Properties predicted by machine learning for materials that may not exist (not simulated directly).

ML-r2SCAN+rVV10 run on ZrScZn2 (P4/mmm) finished: G-modulus = 50 GPa
ML-r2SCAN meta-GGA run on HfTiMg (I4/mmm), (112) surface finished: surface energy per unit area = 1.60 J m-2
ML-r2SCAN meta-GGA run on Sr7YbNi4H16 (Pmm2) finished: G-modulus = 32.1 GPa
ML-r2SCAN+rVV10 run on C5H16NO5P(010) slab (P-1) finished: valence band maximum below the vacuum level = 6.27 eV